Task: estimate the ML-DFT-r2SCAN result for orthorhombic LuNi2 (Cmcm, #63).
Answer: bulk modulus 132 GPa

Task: estimate the ML-DFT-r2SCAN result for orthorhombic Nd2Rh2Al (Cmce, #64).
Answer: bulk modulus 97 GPa